Estimated by a model fitted to DFT

A fluorine–sodium defect pair (F_O–Na_i) in orthorhombic hafnium dioxide (HfO2) (space group Pca21) was studied in estimated HSE06 hybrid DFT (remark: shallow levels aren't counted), where its charge-state transition level (2+/0) referenced to the VBM equals 5.16 eV.